crystal	theory	remark	work of separation per unit area [J m⁻²]
F-43m CdTe(110) on Pm-3m LaAlO3(110)	ML-r²SCAN+rVV10	this method failed a lab check	0.48
Cmcm VB(111) on Pnma TiB(001)	ML-r²SCAN+rVV10	this method failed a lab check	5.38
C2/m Ni3Sn4(100) on Pm-3m HoMg(100), fit 4	ML-r²SCAN+rVV10	this method failed a lab check	3.39
CsCl-type HoHg(110)/trigonal GST(0001) interface	ML-r²SCAN+rVV10	this method failed a lab check	1.28
P-3m1 MgCl2(0001) on Pnma BaCO3(001)	ML-r²SCAN+rVV10	this method failed a lab check	0.19
F-43m TmNiSb(110) on Pnma GeSe(001)	ML-r²SCAN+rVV10	this method failed a lab check	1.34
I-42d ZnSnP2(110) on Pmc21 ScAlN2(110) [wurtzite (10-10)]	ML-r²SCAN+rVV10	this method failed a lab check	1.35
P212121 KAs(001) on Fd-3m La2Zr2O7(110)	ML-r²SCAN+rVV10	this method failed a lab check	0.50
tetragonal germanium dioxide (110)/stannite Cu2CdSnTe4(101) interface	ML-r²SCAN+rVV10	this method failed a lab check	0.71
fcc platinum(100)/tetragonal tin dioxide (100) interface	ML-r²SCAN+rVV10	this method failed a lab check	1.60
tetragonal PdHg(111)/orthorhombic zinc silicate (010) [spinel (110)] interface	ML-r²SCAN+rVV10	this method failed a lab check	1.31
trigonal Co2AlSi2(11-20)/monoclinic Pt5Se4(001) interface	ML-r²SCAN+rVV10	this method failed a lab check	1.75
tetragonal titanium diantimonide (112)/hexagonal vanadium aluminum carbide (0001) interface	ML-r²SCAN+rVV10	this method failed a lab check	3.37
P63/mmc Mg(0001) on P-3m1 Li2CeP2(0001)	ML-r²SCAN+rVV10	this method failed a lab check	0.72
Cmcm CaSO4(001) on P-4m2 Si3Ge(210) [diamond structure (310)]	ML-r²SCAN+rVV10	this method failed a lab check	0.41
orthorhombic niobium monoboride (010)/cubic lanthanum monoselenide (100) interface	ML-r²SCAN+rVV10	this method failed a lab check	2.07
cubic LaRh2(111)/cubic tantalum nitride (100) interface	ML-r²SCAN+rVV10	this method failed a lab check	2.31
rock-salt neodymium monotelluride (100)/body-centered tetragonal indium(110) interface	ML-r²SCAN+rVV10	this method failed a lab check	0.99
fcc lead(111)/α-GaGeTe(0001) interface	ML-r²SCAN+rVV10	this method failed a lab check	0.35
Pna21 ZnSiN2(010) on R-3m B6P(10-11)	ML-r²SCAN+rVV10	this method failed a lab check	3.52
Imma BaAg2(112) on Pa-3 PdAs2(100), fit 2	ML-r²SCAN+rVV10	this method failed a lab check	1.66
Cmcm Y3Ge4(001) on Pca21 ZrO2(100)	ML-r²SCAN+rVV10	this method failed a lab check	1.57
hexagonal tantalum disilicide (10-11)/cubic calcium selenide (100) interface	ML-r²SCAN+rVV10	this method failed a lab check	0.84
tantalum nitride (10-10) [P-6m2]/orthorhombic niobium monoboride (010) interface, lattice match 3	ML-r²SCAN+rVV10	this method failed a lab check	4.01
antiperovskite Sr3BiN(110)/Hg2SiO4(100) [Imma] [spinel (110)] interface	ML-r²SCAN+rVV10	this method failed a lab check	2.27
hexagonal tantalum disulfide (0001)/cubic zirconia(111) interface	ML-r²SCAN+rVV10	this method failed a lab check	0.40
cubic zirconium nitride (100)/rhombohedral antimony triiodide (0001) interface	ML-r²SCAN+rVV10	this method failed a lab check	0.93
tantalum nitride (11-20) [P-6m2]/cubic LaNi2(111) interface	ML-r²SCAN+rVV10	this method failed a lab check	3.44
cubic rubidium chloride (100)/hexagonal hafnium(10-10) interface	ML-r²SCAN+rVV10	this method failed a lab check	0.74
Fm-3m SrCl2(110) on Pm-3m Cu3Au(100)	ML-r²SCAN+rVV10	this method failed a lab check	0.73
C49 zirconium disilicide (001)/tetragonal AlInAs2(100) [zincblende (110)] interface	ML-r²SCAN+rVV10	this method failed a lab check	1.21
orthorhombic dicobalt silicide (001)/cubic HfRu(110) interface	ML-r²SCAN+rVV10	this method failed a lab check	4.50